Estimates, from a fitted model

Columns: ML-estimated polycrystalline shear modulus [GPa]; ML-estimated thermal conductivity [W/m·K]; ML-estimated bulk modulus B [GPa]; ML-estimated volume per atom [Å³]; ML-estimated highest phonon frequency [wavenumbers]
HfO 132 13 230 12.10 470
Cd2Ge 25.9 12 59 22.7 140
LaAg2Pt2C 42.6 10 130 17.43 550
SNi2 52 10 140 12.52 360
Zr0.75V0.25Mo2 66 45 210 17.32 330
Ni2GeS4 38.6 3.2 90 16.72 400
GaLiSi2Sr2 (#64) 36.8 2.0 48 23.9 400
Cr2GeP (#194) 75 9 120 13.65 410